The following values are all machine-learning estimates of the named functional's results, rather than calculations or measurements. Some random noise has been added.

Result for In on the Si sublattice at the PtGa2 (fluorite type)/SiGe(110) interface (remark: an idealized interface), ML-estimated DFT (r2SCAN) level, interfacial segregation energy (energy at the preferred interface site, taking the semiconductor interior as zero): -1.20 eV.
When Cl at an interstitial site sitting between the SrSi film and the Si(110) surface (remark: an idealized interface) is treated with ML-estimated DFT (r2SCAN), the segregation energy per dopant atom is -3.9 eV.
Going by ML-estimated DFT (r2SCAN), the segregation energy (best interface site versus semiconductor bulk, negative values favour pile-up) for Sb at a site normally held by Ge at the interface of TiZrO4 on Ge(100) (remark: an idealized interface; a learned potential made the glass) should be about -0.60 eV.
The table lists the ML-estimated DFT (r2SCAN) dopant segregation energy (positive if the dopant prefers the semiconductor interior to every interface site) for an interstitial Li atom at the interface that Si(100) forms with Y2O3 (remark: an idealized interface; a learned potential made the glass) as about -2.2 eV.
Within the ML-estimated DFT (r2SCAN) approximation, the segregation energy (best interface site versus semiconductor bulk, negative values favour pile-up) for the Se_Si substitutional defect at the interface of Si(110) with an overlayer of YIn3 (remark: an idealized interface) takes the value about -2.8 eV.
Turning to an interface between Hf5Ge3 and SiGe(110) containing a single B atom replacing Si (remark: an idealized interface), the ML-estimated DFT (r2SCAN) solute segregation energy (energy with the dopant at its preferred interface site less that with it in the semiconductor) amounts to -0.9 eV.
This section concerns the B_Ge substitutional defect placed at the ZrNi2Ga-on-Ge(110) interface (remark: an idealized interface), whose best-site segregation energy in ML-estimated DFT (r2SCAN) is -0.82 eV.
The predicted interface segregation energy (referenced to the dopant inside the semiconductor, negative if the best interface site attracts it) for an interface between NbIr and Si(100) containing an interstitial Co atom (remark: an idealized interface), using ML-estimated DFT (r2SCAN), is -2.2 eV.
For the interface segregation energy for an extra Zr atom between lattice sites at the interface between IrGe (MnP type) and Si(111) (remark: an idealized interface), the ML-estimated DFT (r2SCAN) value is -3.40 eV.
This section concerns Se at a site normally held by Si at the buried interface of Gd (hcp)-covered Si(100) (remark: an idealized interface), whose energy of segregation (dopant at the optimal interface site minus dopant in the semiconductor) in ML-estimated DFT (r2SCAN) is -4.4 eV.
The ML-estimated DFT (r2SCAN) functional places the segregation energy per dopant atom for S occupying one Si site at the interface of Tm on SiGe(110) (remark: an idealized interface) at -3.9 eV.
Result for substitutional Te on the Ge site at the plane of contact between Ir2Si and Ge(111) (remark: an idealized interface), ML-estimated DFT (r2SCAN) level, best-site segregation energy (interface minus semiconductor interior): about -2.6 eV.
For a system consisting of interstitial Ta at the Si(100) face beneath a layer of MgIn (remark: an idealized interface), the ML-estimated DFT (r2SCAN) dopant segregation energy (best interface site relative to the semiconductor interior, negative if the interface is preferred) is -1.72 eV.
